Formula & Space group & Functional & Result \\
\hline
Au2SnAs & R-3m, no. 166 & ML-r2SCAN & bare plasma frequency ωpl 8.20 eV \\
Hf3Ca & Pm-3m, no. 221 & ML-r2SCAN & bare plasma frequency ωpl 3.33 eV \\
NbV5Te2C3 & Imma, no. 74 & ML-r2SCAN & bare plasma frequency ωpl 2.51 eV \\
CaZnB4Ir5Pt6 & P3m1, no. 156 & ML-r2SCAN & bare plasma frequency ωpl 3.87 eV \\
Cu4In5Al & C2/m, no. 12 & ML-r2SCAN & bare plasma frequency ωpl 6.60 eV \\
YU3Co7Ni6Pd3 & R-3m & ML-r2SCAN & bare plasma frequency ωpl 2.10 eV \\
H5GaSn & P4/mmm, no. 123 & ML-r2SCAN & bare plasma frequency ωpl 5.41 eV \\
CoIr & C2/m, no. 12 & ML-r2SCAN & bare plasma frequency ωpl 5.16 eV \\
NiPd8Au2 & P-62c & ML-r2SCAN & bare plasma frequency ωpl 4.54 eV \\
Pd7As2Te & I4/mmm, no. 139 & ML-r2SCAN & bare plasma frequency ωpl 4.43 eV \\
Si5CoPd2 & Pbam, no. 55 & ML-r2SCAN & bare plasma frequency ωpl 3.95 eV \\
Mg2Ga2CuIrPt2 & Cmcm, no. 63 & ML-r2SCAN & bare plasma frequency ωpl 5.44 eV \\
Sc2HgB3 & P-3m1, no. 164 & ML-r²SCAN, from the Fermi surface & direction-averaged plasma frequency 4.11 eV \\
Sr5PtSn2 & Pbam & ML-r2SCAN & bare plasma frequency ωpl 1.51 eV \\
YSc3In4 & Pmma, no. 51 & ML-r2SCAN & bare plasma frequency ωpl 3.01 eV \\
TiZnIn & Imma, no. 74 & ML-r2SCAN & bare plasma frequency ωpl 2.60 eV \\
ZnAuGa & Pmmm & ML-r2SCAN & bare plasma frequency ωpl 8.12 eV \\
Mn3CdNi3HgN2 & Pm-3m, no. 221 & ML-r2SCAN & unscreened plasma frequency ωp from the r²SCAN functional 2.87 eV \\
Zr2Sc2Ge2Te7Se & R-3m, no. 166 & ML-r2SCAN & bare plasma frequency ωpl 1.24 eV \\
Ba4BiRu2O12 & R-3c & ML-r2SCAN & bare plasma frequency ωpl 0.62 eV \\
HoRu3C & Pm-3m, no. 221 & ML-r²SCAN, from the Fermi surface & direction-averaged plasma frequency 4.69 eV \\
Mg4AgSn & C2/c, no. 15 & ML-r2SCAN & bare plasma frequency ωpl 4.53 eV \\
Zn2Rh5GaP2 & P4/mbm, no. 127 & ML-r2SCAN & bare plasma frequency ωpl 3.81 eV \\
LaY14Sc & P4/mmm & ML-r2SCAN & bare plasma frequency ωpl 1.98 eV \\
Zr3Pb9Se5S3 & Pmm2, no. 25 & ML-r²SCAN+rVV10 & bare plasma frequency ωpl 2.92 eV \\
Sc4Te3Se & Cmmm & an ML model of the bands' velocities (r²SCAN, with PBEsol's spin-orbit correction) & unscreened plasma frequency ωp from the r²SCAN functional 2.82 eV \\
BaSrNi4Sn2 & Fm-3m, no. 225 & ML-r2SCAN & bare plasma frequency ωpl 4.30 eV \\
Y5CoHC5 & R3 & ML-r2SCAN & bare plasma frequency ωpl 1.18 eV \\
Zr7Ti5Mn16Zn8 & P21/m, no. 11 & ML-r2SCAN & bare plasma frequency ωpl 1.46 eV \\
HfCo4Al & F-43m, no. 216 & ML-r2SCAN & bare plasma frequency ωpl 3.38 eV \\
SrHf2Pd2 & P4/mbm, no. 127 & ML-r2SCAN & bare plasma frequency ωpl 2.87 eV \\
Hf6Al2Pd7Pt4 & R-3m, no. 166 & ML-r2SCAN & bare plasma frequency ωpl 2.82 eV \\